{"compound": "a-Nb0.88Zr0.12O2.44", "method": "ML-r2SCAN+rVV10", "remark": "a learned potential made the glass", "Young's modulus [GPa]": 71}
{"compound": "ZrSi/ZnSe(001) Schottky junction", "method": "ML-DFT-r2SCAN", "interface energy [J/m²]": 0.17}
{"compound": "Ge2Si2O7", "space_group": "C2/m", "system": "(110) surface, from the bulk band edges", "method": "ML-r2SCAN+U", "ionization energy [eV]": 7.11}
{"compound": "Bi(0001) deposited on TiAl-terminated Ti3AlN(001)", "method": "ML-r2SCAN+rVV10", "remark": "this method failed a lab check", "work of separation [J/m²]": 1.28}